Machine-learning estimates, not calculations

SiGe, ordered as zinc blende (the real alloy is random), interstitial F next to interstitial Ni; ML-predicted HSE06; binding energy evaluated at the valence band's top: 0.2 eV
cubic AlAs, N interstitial beside Cu on the Al site; estimated HSE06; pair binding energy at total charge -3: -0.76 eV